Estimates for ideal, clean interfaces

Formula & Theory & W$_{sep}$ [J/m²] \\
\hline
V$_6$Si$_5$ (010) (Ibam)/Co$_2$Si (001) (Pnma) & estimated r2SCAN+rVV10 & 4.83 \\
SrMg (110) (Pm-3m)/YPd$_3$ (111) (Pm-3m) & estimated r2SCAN+rVV10 & 2.19 \\